Task: estimate the ML-RPBE result for a (001)-oriented surface of rubidium silver phosphide (Rb13Ag2P5) (space group I4/m, tetragonal).
Answer: RPBE-calculated oxygen adsorption energy ΔE_O* -0.23 eV

Q: What does ML-r2SCAN+rVV10 give for W(110) bonded to Ti2N(111) (remark: this method failed a lab check)?
A: The interface separation energy is 4.01 J/m^2.

Q: What does ML-r²SCAN give for a (0001)-oriented surface of vanadium palladium carbide (V4Pd2C3) (space group P-3m1, trigonal)?
A: The E_vac − EF is 4.37 eV.

Task: estimate the ML-DD-RSH-CAM result for Al on the Zn site in zinc oxide (ZnO) (space group F-43m, cubic) (remark: further charges may be stable).
Answer: (+1/0) level relative to the valence band maximum 3.76 eV

Q: What does ML-r2SCAN+rVV10 give for LaMg(100) covered by TiAl(101) (remark: this method failed a lab check)?
A: The work of separation per unit area is 2.03 J/m^2.

Task: estimate the ML-r2SCAN+rVV10 result for BaSnO3(110) covered by Sr3Ti2O7(001), fit 2 (remark: this method failed a lab check).
Answer: work of separation per unit area 0.76 J/m^2

Task: estimate the ML-HSE06 result for Al12BAu3N16 (space group Cm, monoclinic).
Answer: optical dielectric constant 5.36

Q: What does ML-r²SCAN give for a (100)-oriented surface of ScHfPtCu intermetallic (space group F-43m, cubic)?
A: The E_vac − EF is 4.04 eV.

Task: estimate the ML-r²SCAN result for K2Na8HoPtF17 (space group P212121, orthorhombic) (remark: without LO-TO splitting).
Answer: highest optical phonon frequency at Γ 530 cm^-1

Task: estimate the ML-r²SCAN result for ZrPd2Pt intermetallic (space group Cmcm, orthorhombic).
Answer: B0 200 GPa

Task: estimate the ML-r²SCAN result for non-crystalline 94.3SiO2·3.6Al2O3·2.1TiO2 (remark: a learned potential made the glass).
Answer: formation energy -2.93 eV per atom

Task: estimate the ML-r²SCAN result for non-crystalline Hf0.57Zr0.24Y0.19O0.818N0.725 (remark: a learned potential made the glass).
Answer: static relative permittivity 24.8

Task: estimate the ML-r2SCAN+rVV10 result for amorphous Si56Al33Y11 oxide (remark: a learned potential made the glass).
Answer: formation energy -3.13 eV per atom

Q: What does ML-r²SCAN give for the (02-1) surface of C20H13IO2S (space group P-1) (from the bulk band edges)?
A: The ionisation energy is 5.39 eV.

Q: What does ML-r²SCAN give for Ti4P3 on top of GaN(10-10)?
A: The interfacial energy is 0.99 J/m^2.

Q: What does ML-r²SCAN give for Re3Al in contact with a-HfO2, with 7 O/nm² at the interface (remark: a learned potential made the glass)?
A: The unrelaxed W_sep is 3.25 J/m^2.